Th3Pt3Sb4 (I-43d)
functional: ML-DFT-r2SCAN
εs: 33.2